Estimates, from a fitted model

For each compound: ML-estimated formation enthalpy [eV per atom]; ML-estimated highest Γ-point phonon frequency [cm^-1]; ML-estimated indentation hardness [gigapascals]; ML-estimated bulk modulus [GPa]
RbCeI₄ (rubidium cerium iodide) is -1.7 140 0.58 12.5
GdN₂ (gadolinium nitride) is -1.0 1100 10.1 151
CrSe₃ (chromium selenide) [#167] is -0.47 290 2.58 44.6
CdPt is -0.38 160 2.13 154
Ce4As3 is -1.4 190 3.98 72
EuIr2 is -0.58 180 3.71 174
intermetallic Ca₇Pb₂ is -0.48 180 1.17 26.5
Ga₃Al₂As₅ (gallium aluminum arsenide) is -0.51 370 6.2 76